Estimates only: a machine-learned model predicted what each named method would give, and no value below is a calculation or measurement. Some random noise has been added.

Based on ML-predicted r2SCAN, the relaxed work of separation for the NiAl(110)/FeB-type ZrSi(111) interface after the addition of 7.0 atoms/nm² of F (remark: not checked against measurements) is estimated at 0.7 J/m2.
The ML-predicted r2SCAN+rVV10 result for the work of separation of the Cd(0001)/rock salt-type ZrC(001) boundary decorated with Si impurities at 1.1e15 cm⁻² (remark: this method has passed no lab check, and failed one on pairs that react) is 0.8 J/m².
The ML-predicted r2SCAN+rVV10 data give the interfacial work of separation for Pd(001) deposited over F at 1 monolayer coverage on baddeleyite-type HfO2(111) (remark: this method failed a lab check: a work of adhesion's change between two substrates) as 1.7 J/m2.
Here the relaxed separation work for the Sc(0001)/TaN-ended ε-Fe2N-type Ta2N(11-21) junction incorporating a sheet density of 5.9e14 F atoms per cm² (remark: this method has passed no lab check, and failed one on pairs that react) is given by ML-predicted r2SCAN+rVV10 as about 2.7 J/m2.
In this work, the work of separation for the Cr(110)/Ta-ended TaN(10-12) (tungsten carbide structure) stack with 5.8 H atoms per square nanometre between the layers (remark: this method has passed no lab check, and failed one on pairs that react) at the ML-predicted r2SCAN+rVV10 level is 2.9 J/m².
The value we adopt for the ML-predicted r2SCAN+rVV10 work of separation (relaxed separated slabs minus the joined interface, per unit area, with the impurity on its preferred side) of Al(111) on CrB-type TaB(111) with 13.5 atoms of Cl per square nanometre between them (remark: this method has passed no lab check, and failed one on pairs that react) is about 1.19 J/m².
We report the ML-predicted r2SCAN work of adhesion (energy per area to part the interface into relaxed surfaces, leaving the impurity where the energy is lower) for the Cd(0001)/LiNbO3(11-20) (lithium niobate structure) boundary decorated with 13.5 atoms of S per square nanometre (remark: not checked against measurements) as 0.0 J/m².
